A fitted model's guesses (not calculations).

| crystal | functional | remark | EWF [eV] |
|---|---|---|---|
| Co₃Pd–amorphous hafnium oxide interface | ML-r2SCAN meta-GGA | a learned potential made the glass; this method failed a lab check | 4.44 |
| crystalline MoV–amorphous alumina interface, with 2 O/nm² at the interface | ML-r2SCAN meta-GGA | a learned potential made the glass; this method failed a lab check | 4.11 |